Approximate values: calculated results with some random noise added.

Approximate r2SCAN+rVV10 with HSE06 band edges electron barrier from the lower sheet into the upper for the 2D heterostructure GaSe/MgAl2S4: -0.28 eV.
At the approximate PBE0 level, the transition level above valence band (+2/+1) for Hf on In's site next to N on O's site in bixbyite In2O3 (Ia-3) is about 1.5 eV.
This section concerns Cl as an interstitial at the interface of Ge on Si(110) (0.8×10¹⁴ per cm²) (remark: another sort of site lies lower), whose segregation energy (from the interior of Si) in approximate r²SCAN is about -0.33 eV.
The metastable transition level below conduction band (-2/-3) obtained with approximate HSE for the hydrogen-vacancy pair (H_i–V_Si) in beta-Si3N4 is 3.3 eV.
We report the approximate HSE transition level above valence band (+1/0) for a substitutional tantalum impurity at the zirconium site (Ta_Zr) in monoclinic ZrO2 as about 4.64 eV.
Entry for the selenium atom replacing silicon at film site 1, with 2 titanium and 2 silicon neighbours, in wide sample 9 of an amorphous Ti0.50Si0.50 contact to silicon: approximate HSE06 (VASP, unrelaxed) shift of the electron barrier = about -0.13 eV.
[approximate r²SCAN] The metastable transition level above valence band (+2/+1) for the fluorine-aluminum pair (F_N–Al_Ga) in wurtzite GaN (P6_3mc, hexagonal) is about 2.17 eV.
For reference, the approximate HSE transition level below conduction band (+1/0) for the nitrogen-carbon pair (N_i–C_Ga) in wurtzite GaN is 2.1 eV.
The approximate HSE data give the binding energy (positive if they attract) (Fermi level at the valence band's top) for the hydrogen-vacancy pair (H_i–V_Al) in zinc blende AlAs (remark: v_Al–H_i can rearrange into a lower defect; v_Al(+1) can rearrange into a lower defect; v_Al can rearrange into a lower defect) as about 1.1 eV.
For Be migration by the vacancy mechanism in Al2O3 (R-3c, corundum, on Al's site, paired with a vacancy of Al, charge -4) (remark: The guest and the vacancy have formal charges of one sign, so they may repel, and be kept together only by the definition), the upper bound on the migration barrier (in all three dimensions) at the approximate r²SCAN level of theory is about 2.3 eV.
